Machine-learning estimates, not calculations

Cc Cu2SiS3 (010) deposited on Pnma ScAlO3 (100) | ML-predicted r2SCAN+rVV10 | work of separation: 1.53 J/m²
Cmcm HfGe2(001) on P-3m1 Tm2O2S(01-11) | ML-predicted r2SCAN+rVV10 (remark: this method failed a lab check: work of separation) | work of separation: 1.75 J/m²
P63/mmc MnAs(10-10) on P4/nmm WO3(001) | ML-predicted r2SCAN+rVV10 (remark: this method failed a lab check: work of separation) | work of separation: 0.77 J/m²
Cmcm TaB (111) deposited on Fm-3m Co (111) | ML-predicted r2SCAN+rVV10 | work of separation: 4.65 J/m²
Ca(001) on TiSi2(111) (C54 structure) | ML-predicted r2SCAN+rVV10 (remark: this method has passed no lab check, and failed one on pairs that react) | work of separation: 1.99 J/m²
Ce (111)/TiO2-terminated cubic perovskite-type BaTiO3 (001) | ML-predicted r2SCAN+rVV10 (remark: this method failed a lab check: a work of adhesion's change between two substrates) | work of separation: 2.92 J/m²
I4/mcm Ta5Ge3 (110) deposited on Pm-3m HoTl (100) | ML-predicted r2SCAN+rVV10 | work of separation: 3.42 J/m²
Ta (110)/scheelite-type SrMoO4 (001) | ML-predicted r2SCAN+rVV10 (remark: this method failed a lab check: a work of adhesion's change between two substrates) | work of separation: 1.77 J/m²
Cmcm ScSi (010) deposited on F-43m ZnS (100) | ML-predicted r2SCAN+rVV10 (remark: this method failed a lab check: work of separation) | work of separation: 1.66 J/m²
NiAl(110) on Si-ended Mo5Si3(110) (W5Si3 structure) | ML-predicted r2SCAN+rVV10 (remark: this method has passed no lab check, and failed one on pairs that react) | work of separation: 2.85 J/m²
Pmmn RuB2 (110) deposited on Cmce P (010) | ML-predicted r2SCAN+rVV10 (remark: this method failed a lab check: work of separation) | work of separation: 1.29 J/m²
R-3 MnTiO3 (10-14) deposited on P2/c Lu2WO6 (101) | ML-predicted r2SCAN+rVV10 | work of separation: 1.87 J/m²
P-3m1 PtSe2 (0001) deposited on I4/mcm Ta2B (101) | ML-predicted r2SCAN+rVV10 | work of separation: 2.21 J/m²
P6_3/mmc AlTi4N3 (0001) deposited on F-43m NbRuSb (100) | ML-predicted r2SCAN+rVV10 (remark: this method failed a lab check: work of separation) | work of separation: 3.44 J/m²
Pm-3m LuPd (100) deposited on Fddd RuGa2 (111) | ML-predicted r2SCAN+rVV10 (remark: this method failed a lab check: work of separation) | work of separation: 3.21 J/m²
Pnma ZrPtGe (100) deposited on Pa-3 SrN2O6 (100) | ML-predicted r2SCAN+rVV10 (remark: this method failed a lab check: work of separation) | work of separation: 3.48 J/m²